## Y₃Sc₂CrIn₂Rh in P6₃/mmc
ML-DFT (r2SCAN) results
G-modulus: 36.8 GPa

## Rb₂IrTiF₆ in Immm
ML-hybrid DFT (HSE06) results
ε∞: 2.69

## amorphous Si₀.₆Mg₀.₄O₀.₉₃₈N₀.₄₄₁
ML-DFT (r2SCAN) results
remark: a learned potential made the glass
predicted Eg (with band tails): 3.34 eV

## Ir₅Ga in Cmmm
ML-DFT (r2SCAN) results
G-modulus: 145 GPa

## amorphous (La₂O₃)₀.₂₉₁(Al₂O₃)₀.₂₈₃(SiO₂)₀.₄₂₅
ML-DFT (r2SCAN) results
remark: a learned potential made the glass
per-atom formation energy: -3.33 eV atom⁻¹

## Hf₆ScPb₂C₂N₃ in I4₁32
ML-DFT (r2SCAN) results
E_f: -1.16 eV atom⁻¹

## Eu2CuH6 in Fm-3m, (110) surface
ML-DFT (r2SCAN) results
E_vac − EF: 2.29 eV

## V₆InSi in Pm3̄, (201)-oriented surface
ML-DFT (r2SCAN) results
E_vac − EF: 4.21 eV